This document contains no calculations or measurements, only machine-learned estimates of what each named method would give. Some random noise has been added.

System: the Au(111)/fluorite-type NiSi2(110) junction incorporating a sheet density of 7.3e14 B atoms per cm² (remark: not checked against measurements); functional: surrogate r2SCAN; relaxed work of separation (cost per unit area of detaching the film, with the impurity on the more favourable face): 1.45 J/m2.
Within the surrogate r2SCAN approximation, the interfacial work of separation (both surfaces relaxed, impurity retained by the one that binds it more strongly) for Rh(111) on LiNbO3(11-20) (lithium niobate structure) with Cl at a coverage of 3/4 ML between them (remark: not checked against measurements) takes the value 0.3 J/m².
According to surrogate r2SCAN+rVV10, the work of separation for an overlayer of TiN(001) on Mo-ended Mo3Si(110) (A15 structure) with Ti impurities at 1.3e15 cm⁻² at the buried interface (remark: this method has passed no lab check, and failed one on pairs that react) equals about 2.9 J/m².
Question: For the Sn(100)/Mo-ended CuAl2-type Mo2B(001) interface after the addition of S at 2.2 atoms per nm² (remark: this method has passed no lab check, and failed one on pairs that react), what is the relaxed separation energy per unit area in surrogate r2SCAN+rVV10? Answer: about 2.2 J/m2.
System: the In(101)-on-X1 oxyorthosilicate-type La2SiO5(-101) interface carrying 5.5 N atoms per square nanometre (remark: this method failed a lab check: a work of adhesion's change between two substrates); functional: surrogate r2SCAN+rVV10; relaxed separation work: 0.5 J/m².
For the film-substrate work of separation (including relaxation, with the impurity remaining on the surface where it is more stable) of N-ended TaN(10-12) (tungsten carbide structure) coated with W(110), with F at an areal density of 10.5 nm^-2 at the boundary (remark: this method has passed no lab check, and failed one on pairs that react), surrogate r2SCAN+rVV10 yields about 0.93 J/m2.
The surrogate r2SCAN+rVV10 prediction for the relaxed separation work (lower of the values for leaving the impurity on the film or on the substrate) of the Ir(111)/B-ended VB2(0001) (aluminium diboride structure) interface after the addition of Mg at 11.1 atoms per nm² (remark: this method has passed no lab check, and failed one on pairs that react) is 4.2 J/m².
With surrogate r2SCAN+rVV10, the relaxed work of separation for a film of Mg(0001) on Ti-ended Ti2AlN(0001) (211 MAX structure) with B at an areal density of 2.0 nm^-2 at the interface (remark: this method has passed no lab check, and failed one on pairs that react) is about 2.66 J/m2.
For reference, the surrogate r2SCAN relaxed adhesion energy (work per area to split the interface, minimized over which surface keeps the impurity) for Pt(111) deposited over 8.9e14 F atoms per square centimetre on Nb2O5(111) (B-type pentoxide structure) (remark: not checked against measurements) is 0.6 J/m².
The surrogate r2SCAN+rVV10 result for the relaxed film-substrate work of separation of Sn(100) bonded to lithium niobate-type LiNbO3(11-20) with a sheet density of 2.4e14 S atoms per cm² in between (remark: this method failed a lab check: a work of adhesion's change between two substrates) is 0.46 J/m².
Note on the TiN(001)/Ti-ended 312 MAX-type Ti3AlC2(0001) interface with B at 0.09 monolayer coverage (remark: not checked against measurements): relaxed work of adhesion with surrogate r2SCAN is 2.4 J/m2.
The surrogate r2SCAN+rVV10 value of the relaxed work of separation (impurity left on the energetically preferred surface) for Ru(0001) on O-ended PdCoO2(0001) (delafossite structure) with 4.2 atoms of Ti per square nanometre between them (remark: this method has passed no lab check, and failed one on pairs that react) is about 3.2 J/m2.
With the surrogate r2SCAN+rVV10 functional, the relaxed adhesion energy (work per area to split the interface, minimized over which surface keeps the impurity) for Cr(110) on rock salt-type TaN(110) with H at 2.4 atoms per nm² where the two meet (remark: this method has passed no lab check, and failed one on pairs that react) works out to 3.6 J/m².
For Ru(0001) in contact with C54-type TiSi2(010) across an interface containing C at 3/4 monolayer coverage (remark: not checked against measurements), surrogate r2SCAN gives the relaxed separation energy per unit area as about 2.6 J/m².
In the surrogate r2SCAN+rVV10 description of the Au(111)/B-ended ReB2(0001) (rhenium diboride structure) boundary decorated with Cl at 11.8 atoms per nm² (remark: this method has passed no lab check, and failed one on pairs that react), the relaxed work of separation is 1.1 J/m².
The relaxed separation work that surrogate r2SCAN+rVV10 assigns to N-ended tungsten carbide-type TaN(0001) coated with CuZn(110), with Cl at 9.4 atoms per nm² at the boundary (remark: this method has passed no lab check, and failed one on pairs that react) is 0.8 J/m2.
For reference, the surrogate r2SCAN+rVV10 relaxed work of separation (impurity left on the energetically preferred surface) for Pd(111)/HfO2(101) (tetragonal zirconia structure) with 4.5 atoms/nm² of Zr between film and substrate (remark: this method failed a lab check: a work of adhesion's change between two substrates) is 1.7 J/m².
